Task: estimate the ML-DFT-r2SCAN result for Ca8 N8 Se1 Sr3 W1 in P1, triclinic.
Answer: electron band mass 1.4 m₀

Task: estimate the ML-DFT-r2SCAN result for Zr5Sc5C3N2 in Cm.
Answer: formation energy from the elements -1.0 eV per atom

Task: estimate the ML-HSE06 on a learned potential's paths result for S migration by the interstitial mechanism in BiScS3 in R3c (path: the easiest).
Answer: diffusion barrier 0.4 eV

Q: What does ML-DFT-r2SCAN give for an isolated Ir solute atom in Sn in Fd-3m, cubic?
A: The solution energy E_sol (elemental solute reference) is 1.2 eV.

Task: estimate the ML-r2SCAN+rVV10 result for Si8H3BrS3 in P21/c.
Answer: electron band mass 0.7 m₀

Task: estimate the ML-DFT-r2SCAN result for Sr-doped Ni at 400 K.
Answer: GB segregation free energy -2.2 eV

Q: What does ML-DFT-r2SCAN give for an isolated Au solute atom in Zr in P6_3/mmc, hexagonal?
A: The solution energy E_sol (elemental solute reference) is -0.7 eV.

Q: What does ML-DFT-r2SCAN give for Li2ZrN2 in P-3m1?
A: The low-frequency dielectric constant is 38.

Task: estimate the ML model of a dielectric-dependent hybrid + SOC result for LaAlO3/Ba0.5Sr0.5Hf0.25Ti0.75O3 on LSAT(001) (remark: this method failed a lab check).
Answer: Ev(first layer) - Ev(second layer) 0.0 eV

Q: What does ML-HSE06, on the structure from r2SCAN+U give for Ba1 F1 O2 Sc1 in P23, cubic?
A: The high-frequency relative permittivity is 3.5.

Task: estimate the ML-DD-RSH-CAM with spin-orbit coupling result for Ca3Ga3NbSi2O14 in P321.
Answer: estimated electronic band gap 7.2 eV

Task: estimate the ML-r2SCAN+rVV10 result for amorphous Te-Nb (12 at.% Nb, balance Te) (remark: a learned potential made the glass).
Answer: formation energy per atom (E_form) 0.0 eV per atom